Estimated by a model fitted to DFT

We ran surrogate HSE06 on the Na_i-O_i pair in monoclinic HfO2 (remark: shallow levels aren't counted) and found that its ε(+2/+1) above the valence band maximum is 0.6 eV.